# ML estimates for possibly hypothetical materials

C5H8O4 (space group C2/c), native O interstitial by ML-HSE (remark: further charges may be stable) -> (0/+) charge transition level above the VBM 0.69 eV
LiGeB6 (space group Cmce), B vacancy by ML-r²SCAN (remark: further charges may be stable) -> (0/+) charge transition level above the VBM 1.16 eV
dicalcium germanate (space group P21/c), native O interstitial by ML-DD-RSH-CAM (remark: further charges may be stable) -> (0/+) charge transition level above the VBM 2.46 eV
lanthanum zirconium oxide (space group C2/m), substitutional Tm impurity at the La site by ML-r²SCAN with HSE06 band edges (remark: further charges may be stable; 4f levels left out) -> (0/+) charge transition level above the VBM 0.89 eV
YMgAlSe4 (space group Imma), substitutional Ti impurity at the Al site by ML-HSE (remark: further charges may be stable) -> (0/+) charge transition level above the VBM 0.66 eV
V3As4O14 (space group Cc), substitutional Cl impurity at the O site by ML-HSE (remark: further charges may be stable) -> (0/+) charge transition level above the VBM 1.19 eV
CaMg3SiN4 (space group I41/a), substitutional Mn impurity at the Mg site by ML-HSE (remark: further charges may be stable) -> (0/+) charge transition level above the VBM 1.23 eV
MgIn2SnAs4 (space group I-42m), substitutional Zr impurity at the In site by ML-r²SCAN+rVV10 with HSE06 band edges (remark: further charges may be stable) -> (0/+) charge transition level above the VBM 0.90 eV
YNaO2 (space group R-3m), H interstitial defect by ML-HSE (remark: further charges may be stable) -> (0/+) charge transition level above the VBM 4.05 eV
YCuMo2O8 (space group P1), missing O atom by ML-r²SCAN with HSE06 band edges (remark: further charges may be stable) -> (0/+) charge transition level above the VBM 1.37 eV
germanium disulphide (space group P42/nmc), substitutional Cl impurity at the S site by ML-r²SCAN+rVV10 with HSE06 band edges (remark: further charges may be stable) -> (0/+) charge transition level above the VBM 1.35 eV
Cd5SeS4 (space group R3m), Sm on Cd's site by ML-HSE (remark: further charges may be stable; 4f levels left out) -> (0/+) charge transition level above the VBM 1.68 eV